Machine-learning estimates, not calculations

At the ML-predicted r2SCAN+rVV10 level, orthorhombic Pd3Te2 (010) covered by orthorhombic TiGe2 (111) shows a W_sep of 1.9 J m⁻². According to ML-predicted r2SCAN+rVV10, P63/mmc WB2(0001) on I41/amd CaCrO4(110) (remark: this method failed a lab check: work of separation) has a W_sep of 2.9 J m⁻². According to ML-predicted r2SCAN+rVV10, P6/mmm LaZn5(10-10) on Fd-3m Ge(111) (remark: this method failed a lab check: work of separation) has a W_sep of 2.3 J m⁻². According to ML-predicted r2SCAN+rVV10, Fddd TiSi2(001) on R-3m Sb2Te2Se(0001) (remark: this method failed a lab check: work of separation) has a W_sep of 0.7 J m⁻². At the ML-predicted r2SCAN+rVV10 level, cubic NaCl (100) covered by B1 HoS (100) (remark: this method failed a lab check: work of separation) shows a W_sep of 0.9 J m⁻². At the ML-predicted r2SCAN+rVV10 level, Fm-3m YSb(100) on F-43m InP(100) (remark: this method failed a lab check: work of separation) shows a W_sep of 1.2 J m⁻². At the ML-predicted r2SCAN+rVV10 level, rhombohedral ScBO3 (10-14) covered by B1 MgO (100) shows a W_sep of 0.8 J m⁻². At the ML-predicted r2SCAN+rVV10 level, FeB-type TiB (101) covered by hexagonal PdTe (10-10) shows a W_sep of 3.2 J m⁻². At the ML-predicted r2SCAN+rVV10 level, tetragonal Na2HgO2 (001) covered by cubic Li2Te (110) shows a W_sep of 0.4 J m⁻². At the ML-predicted r2SCAN+rVV10 level, hexagonal NbAu2 (10-11) covered by FeSi-type PdGa (110) shows a W_sep of 2.9 J m⁻². At the ML-predicted r2SCAN+rVV10 level, trigonal BeF2 (10-10) covered by orthorhombic ZrGe2 (010) (remark: this method failed a lab check: work of separation) shows a W_sep of 0.7 J m⁻². At the ML-predicted r2SCAN+rVV10 level, rhombohedral RbHoSe2 (10-14) covered by hexagonal CrSi2 (10-10) shows a W_sep of 1.3 J m⁻². According to ML-predicted r2SCAN+rVV10, tetragonal Ir3Si (110) covered by tetragonal YB4 (100) has a W_sep of 4.1 J m⁻². According to ML-predicted r2SCAN+rVV10, orthorhombic SrSnO3 (001) covered by bcc Cr (110) (remark: this method failed a lab check: work of separation) has a W_sep of 3.7 J m⁻². According to ML-predicted r2SCAN+rVV10, cubic Ca (100) covered by hexagonal MnBi (10-10) has a W_sep of 1.7 J m⁻². At the ML-predicted r2SCAN+rVV10 level, R-3m Pt2Te3(0001) on P63mc CdS(10-10) (remark: this method failed a lab check: work of separation) shows a W_sep of 0.4 J m⁻². According to ML-predicted r2SCAN+rVV10, cubic MgAu (100) covered by tetragonal Ni3P (110) has a W_sep of 2.5 J m⁻². At the ML-predicted r2SCAN+rVV10 level, orthorhombic SiSe2 (100) covered by rhombohedral MoB2 (10-14) (remark: this method failed a lab check: work of separation) shows a W_sep of 0.6 J m⁻². According to ML-predicted r2SCAN+rVV10, trigonal ZrS2 (0001) covered by rutile-type IrO2 (110) (remark: this method failed a lab check: work of separation) has a W_sep of 0.4 J m⁻². According to ML-predicted r2SCAN+rVV10, A-Nd2O3 (0001) covered by hexagonal Si3N4 (0001) has a W_sep of 3.1 J m⁻². According to ML-predicted r2SCAN+rVV10, face-centered cubic Pt (111) covered by cubic SrPd2 (111) has a W_sep of 3 J m⁻². At the ML-predicted r2SCAN+rVV10 level, Y (0001) on SiO2 (101) (α-cristobalite structure) (remark: this method failed a lab check: a work of adhesion's change between two substrates) shows a W_sep of 0.9 J m⁻². According to ML-predicted r2SCAN+rVV10, trigonal Te (10-10) covered by tetragonal NiF2 (110) has a W_sep of 0.3 J m⁻². At the ML-predicted r2SCAN+rVV10 level, 413 MAX phase AlTi4N3 (0001) covered by β-Ta2N (0001) shows a W_sep of 6.7 J m⁻².